| compound | space group | system | method | ionization potential [eV] |
|---|---|---|---|---|
| BaB4O7 | Cmcm | (100) surface, from the bulk band edges | ML-HSE06 | 7.67 |
| (2-1-12)-oriented Zr2Mg6GeO12 surface | P31m, no. 157 | from the bulk band edges | ML-HSE06 | 7.04 |
| (1 0 0)-oriented HgBaSiS4 surface | Ama2, no. 40 | from the bulk band edges | ML-r²SCAN+rVV10 | 5.63 |
| barium uranium copper arsenide (BaUCuAs3) | Cmcm, no. 63 | (1 0 1) face, from the bulk band edges | ML-HSE06 | 4.42 |
| KNaAl2O(AsO4)2 | P21/c | (110) surface, from the bulk band edges | ML-HSE06 | 8.56 |
| calcium copper fluoride (CaCuF4) | I4/mcm, no. 140 | (1 0 0) face, from the bulk band edges | ML-r2SCAN | 8.07 |
| AlSeBr | P-3m1 | (0001) surface, from the bulk band edges | ML-r²SCAN+rVV10 | 6.65 |
| magnesium chromium cadmium sulfide (Mg3Cr2CdS7) | R3m, no. 160 | (0001) face, from the bulk band edges | ML-HSE06 | 6.01 |
| sodium lead oxide (Na6PbO5) | I4mm, no. 107 | (0 0 1) face, from the bulk band edges | ML-r2SCAN | 3.77 |
| KIrF6 (potassium hexafluoroiridate(V)) | R-3, no. 148 | (01-12) face, from the bulk band edges | ML-HSE06 | 8.62 |
| strontium tungsten oxide (Sr5W3O14) | Cmce, no. 64 | (2 0 1) face, from the bulk band edges | ML-HSE06 | 7.27 |
| CaF2 (calcium difluoride) | C2/m, no. 12 | (0 1 0) face, from the bulk band edges | ML-r2SCAN | 7.88 |
| (1 1 0)-oriented CsLi7P4O14 surface | P-1, no. 2 | from the bulk band edges | ML-HSE06 | 7.07 |
| (1 1 2)-oriented BiCdSe2F surface | P4/nmm, no. 129 | from the bulk band edges | ML-r²SCAN+rVV10 | 5.49 |
| (11-26)-oriented Ta2SrAs2O9 surface | R-3m, no. 166 | from the bulk band edges | ML-r2SCAN | 7.01 |
| rubidium osmium hydride (Rb3OsH7) | P42/mnm, no. 136 | (1 1 1) face, from the bulk band edges | ML-r2SCAN | 3.14 |
| CsPbF3 (cesium lead trifluoride) | Ima2, no. 46 | (1 1 0) face, from the bulk band edges | ML-r²SCAN+rVV10 | 5.14 |
| YAsO4 | I41/amd | (101) surface, from the bulk band edges | ML-HSE06 | 6.88 |
| cobalt gold fluoride (CoAuF6) | P-1, no. 2 | (0 1 0) face, from the bulk band edges | ML-HSE06 | 10.40 |
| rubidium mercury tin telluride (Rb2HgSnTe4) | I-42m, no. 121 | (1 0 1) face, from the bulk band edges | ML-r²SCAN+rVV10 | 4.58 |
| BaGeTeO6 | P312 | (11-20) surface, from the bulk band edges | ML-HSE06 | 8.66 |
| iron hafnium zirconium sulfide (FeHfZrS5) | C2/m, no. 12 | (0 0 1) face, from the bulk band edges | ML-HSE06 | 6.01 |
| SrB4O7 (strontium tetraborate) | Pmn21, no. 31 | (0 1 0) face, from the bulk band edges | ML-HSE06 | 7.75 |
| La6GaO6N3 | Cmcm | (010) surface, from the bulk band edges | ML-r2SCAN | 3.83 |
| yttrium iron bismuth oxide (Y8Fe3Bi21O48) | R-3, no. 148 | (21-34) face, from the bulk band edges | ML-HSE06 | 5.40 |
| TaO(VO4) | C2/c | (11-1) surface, from the bulk band edges | ML-HSE06 | 9.98 |
| (1 1 -2)-oriented ordered In0.5Al0.5P surface | Cm, no. 8 | from the bulk band edges | ML-HSE06 | 5.83 |
| GeSnO4 | P2/c | (010) surface, from the bulk band edges | ML-r2SCAN | 8.14 |
| (0 0 1)-oriented Li2CrCO7P surface | P21, no. 4 | from the bulk band edges | ML-HSE06 | 8.73 |
| V2O5 (vanadia) | C2/m, no. 12 | (1 0 -1) face, from the bulk band edges | ML-r2SCAN | 8.51 |
| (1 0 -1)-oriented HgTeS3 surface | P21/c, no. 14 | from the bulk band edges | ML-r²SCAN+rVV10 | 5.85 |
| (2 1 0)-oriented InMgPTe surface | Pmn21, no. 31 | from the bulk band edges | ML-HSE06 | 5.81 |